A fitted model's guesses for known or invented materials (not first-principles results).

When N_{S} in Sc2OS2 (P21/c, No. 14) is calculated with ML-r2SCAN with HSE06 band edges (remark: further charges may be stable), the (0/+) CTL below the CBM is 2.1 eV.